# Surrogate-model predictions for known or invented materials

[ML-GW (G0W0 from r2SCAN)] Sc2S3 (Pnma): predicted lowest direct bandgap including spin-orbit interaction = 2.04 eV
[ML-r²SCAN] rhombohedral Ti₃Lu₂(AsO₄)₆ (R3): predicted lowest direct bandgap including spin-orbit interaction = 3.55 eV
[ML-r²SCAN] triclinic Tl₂GaCu₃BiO₉ (P1̄): predicted lowest direct bandgap including spin-orbit interaction = 0.74 eV
[ML-r2SCAN+rVV10] K2ScBr5 (Pnma): predicted lowest direct bandgap including spin-orbit interaction = 3.39 eV